Machine-learning estimates, not calculations

At the ML-estimated r2SCAN+rVV10 level, a CuInS2(110)/ZnAs(010) junction shows a work of interfacial separation of 0.8 J/m².

At the ML-estimated r2SCAN+rVV10 level, Pa-3 RuS2(100) on Pm-3m UO3(110) shows a work of interfacial separation of 0.9 J/m².

According to ML-estimated r2SCAN+rVV10, a LuRh2(111)/SnO(001) junction (remark: this method failed a lab check: work of separation) has a work of interfacial separation of 1.9 J/m².

At the ML-estimated r2SCAN+rVV10 level, Os(0001) on HfO2(001) (tetragonal zirconia structure) (remark: this method failed a lab check: a work of adhesion's change between two substrates) shows a work of separation (WoS) of 1.6 J/m².

At the ML-estimated r2SCAN+rVV10 level, a Th2N2Te(101)/PbBr2(001) junction shows a work of interfacial separation of 0.6 J/m².

At the ML-estimated r2SCAN+rVV10 level, Fm-3m CoSi2(111) on P6/mmm ZrB2(10-11) shows a work of interfacial separation of 3 J/m².

According to ML-estimated r2SCAN+rVV10, a Ce(001)/C-terminated Ti3AlC(001) stack (remark: this method has passed no lab check, and failed one on pairs that react) has a work of separation (WoS) of 2.5 J/m².

According to ML-estimated r2SCAN+rVV10, an IrF3(01-12)/BaWO4(101) junction has a work of interfacial separation of 0.5 J/m².

According to ML-estimated r2SCAN+rVV10, a Zr2Si(101)/MgAl2Se4(0001) junction (remark: this method failed a lab check: work of separation) has a work of interfacial separation of 0.7 J/m².

According to ML-estimated r2SCAN+rVV10, Cmcm NiB(010) on Fdd2 Au2O3(010) (remark: this method failed a lab check: work of separation) has a work of interfacial separation of 2.1 J/m².

At the ML-estimated r2SCAN+rVV10 level, an Y2C(0001)/ZrCoBi(100) junction (remark: this method failed a lab check: work of separation) shows a work of interfacial separation of 2.2 J/m².

At the ML-estimated r2SCAN+rVV10 level, a Hf(0001)/Au(111) junction shows a work of interfacial separation of 4 J/m².